Task: estimate the ML-r2SCAN result for CaMg2F6 (calcium magnesium fluoride) (Cmcm, orthorhombic) (at 300 K).
Answer: isotopically pure lattice thermal conductivity 5.5 W/(m K)